formula; symmetry; functional; intensity reflection coefficient at 550 nm [%]
La2MgPt4In3; C2; ML-DFT-r2SCAN; 48
Ca6RhAu5; C2/m; ML-DFT-r2SCAN; 62
Mg3Al18Pd4RhW2; P4/mmm; ML-DFT-r2SCAN; 58
Al2GePt7Au; P-1; ML-DFT-r2SCAN; 57
TePd4CuZn2; R-3m; ML-DFT-r2SCAN; 53
Cd2Ga2Al3; C2/m; ML-DFT-r2SCAN; 85
CaAgPd5P2; P4/mmm; ML-DFT-r2SCAN; 56
Sc2GaIn2; Amm2; ML-DFT-r2SCAN; 53
RhAsTe3; P21/m; ML-r²SCAN+rVV10; 56
SrIrGe3; I4mm; ML-DFT-r2SCAN; 51
Tb2Mn12P7; P-6; ML-DFT-r2SCAN; 48
Hf6RhIr5; C2/m; ML-DFT-r2SCAN; 51